A machine-learned model estimated all of the following values to approximate the stated functional; they are not calculations or measurements. Some random noise has been added.

[ML-predicted r2SCAN] The best-site segregation energy (interface minus semiconductor interior) for Rh2Ge (Co2Si type) on Ge(111) with Cr at an interstitial site at the interface (remark: an idealized interface) is -2.6 eV.
With exchange and correlation described by ML-predicted HSE06, the interstitial trapping energy for the Fe interstitial held at a dopant-vacancy complex of composition Sn4V in germanium (remark: all defects neutral) is 2.0 eV.
Within the ML-predicted HSE06 approximation, the neutral-pair binding energy (positive when the pair is more stable than its separate neutral parts) for the product of an extra Cu atom between lattice sites falling into a vacant Hf site in HfO2 (Pca21) takes the value 8.0 eV.
For reference, the ML-predicted r2SCAN interfacial dopant segregation energy for one Sc atom in an interstitial position at the buried interface of WNi4-covered Si(111) (remark: an idealized interface) is -3.50 eV.
As for a complex of an adsorbed F atom and the Mn adatom at nearest-neighbour separation in monolayer MoSe2, the binding energy (cost of moving the two defects far apart, all species neutral) with ML-predicted HSE06 comes out at about 2.8 eV.
With ML-predicted r2SCAN, the interface segregation energy for Al at a site normally held by Ge sitting between the TiN (rock salt) film and the Ge(001) surface (remark: an idealized interface) is -0.2 eV.
What does ML-predicted HSE06 give for the pair binding strength (energy by which the neutral pair lies below its separate neutral constituents) of a defect pair in Ga2O3 with the Ta interstitial next to Br occupying one O site? -1.54 eV.
Going by ML-predicted r2SCAN+rVV10, the interfacial work of separation for a layer of Pd(111) on a substrate of wurtzite-type ZnO(11-20) with an amount of S equivalent to 1/3 ML sandwiched between them (remark: this method failed a lab check: a work of adhesion's change between two substrates) should be 0.73 J/m².
The ML-predicted HSE06 result for the association energy (energy released on pairing, with all species neutral) of a pair of adjacent defects in In0.5Ga0.5As, with In and Ga in alternate (001) planes (the real alloy is mostly random) comprising the Na_Ga substitutional defect and one Mo atom in place of a host In atom is about 1.26 eV.
Using ML-predicted HSE06, we find that the binding energy for the Si vacancy in SiGe, ordered as zinc blende (the real alloy is random) after capturing a single Ru interstitial (remark: all defects neutral) is 3.0 eV.
The short answer is that the ML-predicted HSE06 binding energy (energy released when two neutral defects form a neutral pair) for the nearest-neighbour configuration of one P atom in place of a host Sn atom and an interstitial Al atom in SnO is about 0.6 eV.
The bulk-to-interface segregation energy for an interface between Sc5Si3 and Ge(001) containing an extra Sc atom between lattice sites (remark: an idealized interface), according to ML-predicted r2SCAN, is -2.4 eV.
